{"formula": "In₂TiO₅", "sg": "Pnma, orthorhombic", "case": "V_Ti defect", "xc": "ML-r2SCAN with HSE06 band edges", "remark": "further charges may be stable", "trap depth Ec − Et (0/−) [eV]": 1.65}
{"formula": "Li₃GdSb₂", "sg": "P-3m1, trigonal", "case": "Mg_Gd defect", "xc": "ML-r2SCAN with HSE06 band edges", "remark": "further charges may be stable", "trap depth Ec − Et (0/−) [eV]": 0.18}
{"formula": "Ho(IO₃)₃", "sg": "P2₁/c, monoclinic", "case": "Oᵢ defect", "xc": "ML-DD-RSH-CAM", "remark": "further charges may be stable; 4f levels left out", "trap depth Ec − Et (0/−) [eV]": 3.00}
{"formula": "Zn2SnSe4", "sg": "I-4", "case": "In on Sn's site", "xc": "ML-r2SCAN+rVV10 with HSE06 band edges", "remark": "further charges may be stable", "trap depth Ec − Et (0/−) [eV]": 1.64}
{"formula": "AgIn3P2S2", "sg": "P-4m2", "case": "Ag vacancy", "xc": "ML-DD-RSH-CAM", "remark": "further charges may be stable", "trap depth Ec − Et (0/−) [eV]": 1.16}
{"formula": "Ce₂BiCuS₅", "sg": "Pnma, orthorhombic", "case": "V_Cu defect", "xc": "ML-hybrid DFT (HSE06)", "remark": "further charges may be stable", "trap depth Ec − Et (0/−) [eV]": 1.70}
{"formula": "Sn₃N₄", "sg": "P6₃/m, hexagonal", "case": "Al_Sn defect", "xc": "ML-r2SCAN with HSE06 band edges", "remark": "further charges may be stable", "trap depth Ec − Et (0/−) [eV]": 1.21}
{"formula": "BaAsSe₃", "sg": "P2₁/c, monoclinic", "case": "I_Se defect", "xc": "ML-hybrid DFT (HSE06)", "remark": "further charges may be stable", "trap depth Ec − Et (0/−) [eV]": 0.99}
{"formula": "Sr₂TeSe", "sg": "R3m, rhombohedral", "case": "V_Te defect", "xc": "ML-DD-RSH-CAM", "remark": "further charges may be stable", "trap depth Ec − Et (0/−) [eV]": 0.11}
{"formula": "CdSbS₂Cl", "sg": "Pnma, orthorhombic", "case": "Co_Sb defect", "xc": "ML-DD-RSH-CAM", "remark": "further charges may be stable", "trap depth Ec − Et (0/−) [eV]": 1.85}
{"formula": "Zn2TeSe", "sg": "P-4m2", "case": "Y on Zn's site", "xc": "ML-hybrid DFT (HSE06)", "remark": "further charges may be stable", "trap depth Ec − Et (0/−) [eV]": 0.01}
{"formula": "CsTaB₂O₆", "sg": "Pmn2₁, orthorhombic", "case": "Ce_Ta defect", "xc": "ML-r2SCAN with HSE06 band edges", "remark": "further charges may be stable", "trap depth Ec − Et (0/−) [eV]": 3.59}